| crystal | symmetry | theory | remark | result |
|---|---|---|---|---|
| orthorhombic CdSnSe | #63 | ML-r²SCAN+rVV10 | - | plasma frequency 1.8 eV |
| glassy Fe0.84Hf0.07Mo0.06Co0.03 | - | ML-DFT (r2SCAN) | a learned potential made the glass | formation energy 0.1 eV/atom |